Crystal; Space group; Theory; Remark; Result
LiF(001) (rock salt structure) covered by Ta(110); -; ML-r2SCAN+rVV10 with HSE06 band edges; -; electron barrier 5.02 eV
CsCl-type PrCd(110)/rock-salt MgO(100) interface; -; ML-r2SCAN+rVV10 with HSE06 band edges; "this method failed a lab check; 4f levels left out"; electron barrier 2.33 eV
SrTa4O6; P4/mmm; ML-r²SCAN; without LO-TO splitting; top optical phonon 683 cm⁻¹
Sr3Dy4O9; R32, #155; ML-r²SCAN; without LO-TO splitting; top optical phonon 652 cm⁻¹
BaAu4In2; I4/mmm, #139; ML-r²SCAN; -; shear modulus 19.2 GPa
NbAu2; Fd-3m, #227; ML-r²SCAN; -; bulk modulus 188 GPa
InGaSb (In fraction 0.0625)–GaSb heterointerface on InAs(001); -; ML-HSE06 + spin-orbit coupling; this method failed a lab check; electron barrier from the first layer into the second 0.07 eV
Ta7Cu7Bi3Pd8Au; P-62m, #189; ML-r2SCAN+rVV10; -; energy of formation -0.14 eV per atom